ML-r2SCAN meta-GGA predicts that YNiP (F-43m) has a strongest infrared line of 260 cm-1.
ML-r2SCAN meta-GGA predicts that KPO2BrH (R-3) has a strongest infrared line of 1878 cm-1.
ML-r²SCAN+rVV10 and r²SCAN gives Tl2TiS3 (P-1) a strongest infrared line of 347 cm-1.
ML-r2SCAN meta-GGA gives Sc3CuO6 (P2/m) a strongest infrared line of 416 cm-1.
ML-r²SCAN+rVV10 and HSE06 predicts that RbEuCl3 (Pnma) has a strongest infrared line of 193 cm-1.
ML-r²SCAN+rVV10 and r²SCAN gives Cs2O2 (Immm) a strongest infrared line of 192 cm-1.
ML-r2SCAN meta-GGA predicts that Ca2YNbB2O9 (P4/m) has a strongest infrared line of 1100 cm-1.
ML-r²SCAN+U and HSE06 gives KLiBi2Mo4O16 (Cmc21) a strongest infrared line of 702 cm-1.
ML-r²SCAN and PBEsol+U predicts that Ga2O5 (C2/m) has a strongest infrared line of 433 cm-1.
ML-r2SCAN meta-GGA predicts that MgHf2O5 (Cmcm) has a strongest infrared line of 409 cm-1.
ML-r2SCAN meta-GGA predicts that Sr3Sc2TeO9 (P-3m1) has a strongest infrared line of 484 cm-1.
ML-r²SCAN and HSE06 predicts that K2NbF6 (P-3m1) has a strongest infrared line of 502 cm-1.